# Values estimated by a neural network for known or invented materials

Task: estimate the ML-r2SCAN result for Cr2Mn2Sn (space group Cmmm).
Answer: B0 76 GPa

Q: What does ML-r2SCAN give for the lithium iron germanide LiFe2Ge (space group Pmmn)?
A: The B0 is 89 GPa.

Q: What does ML-r2SCAN give for intermetallic NiPd2Ga8 (space group C2/m)?
A: The B0 is 99 GPa.

Q: What does ML-r2SCAN give for Sr4Mg4Zn3Ir2Ru3 (space group P2/m)?
A: The B0 is 56 GPa.

Q: What does ML-r2SCAN give for intermetallic PdAgAl (space group F-43m)?
A: The B0 is 125 GPa.

Task: estimate the ML-r2SCAN result for the aluminum tin sulfide AlSn5S4 (space group I4/mmm).
Answer: B0 55 GPa

Q: What does ML-r2SCAN give for the rhodium lithium antimonide RhLiSb (space group F-43m)?
A: The B0 is 97 GPa.

Task: estimate the ML-r2SCAN result for Nb4CAs3 (space group P63/mmc).
Answer: B0 196 GPa

Task: estimate the ML-r2SCAN result for intermetallic Ta2Ni3Zn (space group P63/mmc).
Answer: B0 217 GPa

Q: What does ML-r2SCAN give for Na2Ba2Al(PO4)3 (space group C2)?
A: The B0 is 63 GPa.

Task: estimate the ML-r2SCAN result for the lanthanum cadmium tin nitride La3Cd6Sn2N4 (space group P1).
Answer: B0 70 GPa

Q: What does ML-r2SCAN give for the sodium tungsten fluoride NaWF6 (space group R-3)?
A: The B0 is 12 GPa.

Q: What does ML-r2SCAN give for Na7LiCd4BrCl15 (space group C2)?
A: The B0 is 26 GPa.

Task: estimate the ML-r2SCAN result for the magnesium gold tin sulfide MgAu2SnS4 (space group P2).
Answer: B0 30 GPa

Q: What does ML-r2SCAN+rVV10 give for Mg2Cu2SnGe (space group P-4m2)?
A: The B0 is 79 GPa.

Q: What does ML-r2SCAN give for Tb2RhIr (space group Fm-3m)?
A: The B0 is 132 GPa.

Task: estimate the ML-r2SCAN result for Ni4SiAs3 (space group P-6m2).
Answer: B0 155 GPa

Q: What does ML-r2SCAN give for Sc3Zn3Te8P6Pt4 (space group I4/mmm)?
A: The B0 is 78 GPa.

Q: What does ML-r2SCAN give for Mn2NiGe3 (space group Cmmm)?
A: The B0 is 103 GPa.

Task: estimate the ML-r2SCAN+U result for Rb2Li3Fe5P10O35 (space group P21/m).
Answer: B0 59 GPa

Q: What does ML-r2SCAN+rVV10 give for the rubidium mercury thallium telluride Rb7Hg4TlTe4 (space group P-43m)?
A: The B0 is 17 GPa.

Q: What does ML-r2SCAN+rVV10 give for the lanthanum manganese telluride La6MnTe2 (space group P-62m)?
A: The B0 is 44 GPa.

Task: estimate the ML-r2SCAN result for CaAlC3 (space group P63/mmc).
Answer: B0 130 GPa

Q: What does ML-r2SCAN give for Sc4TePt5 (space group C2/m)?
A: The B0 is 119 GPa.

Task: estimate the ML-r2SCAN+U result for the iron gold aluminum oxide FeAu2AlO4 (space group C2/m).
Answer: B0 174 GPa

Q: What does ML-r2SCAN give for Zr5Cu3 (space group I4/mcm)?
A: The B0 is 113 GPa.

Q: What does ML-r2SCAN give for GaGeSbP3 (space group Pbam)?
A: The B0 is 31 GPa.

Task: estimate the ML-r2SCAN+rVV10 result for C3H10Cu2P14 (space group P-1).
Answer: B0 21 GPa

Task: estimate the ML-r2SCAN result for Hf7O8N4 (space group P-1).
Answer: B0 211 GPa

Task: estimate the ML-r2SCAN result for Ba4VGa7Ge4Pt4 (space group I4mm).
Answer: B0 72 GPa

Task: estimate the ML-r2SCAN result for intermetallic Ti2AuSn (space group F-43m).
Answer: B0 124 GPa

Q: What does ML-r2SCAN+U give for Rb2YbV2(PO4)4 (space group C2/m)?
A: The B0 is 70 GPa.